# Machine-learning estimates for possibly hypothetical materials (not simulated directly)

With ML-r²SCAN, we obtain for ZnRh2Sc6 [Immm] an E_form of -0.56 eV/atom.
With ML-r²SCAN+rVV10, we obtain for Sr3GeO [I4/mcm] an E_form of -1.65 eV/atom.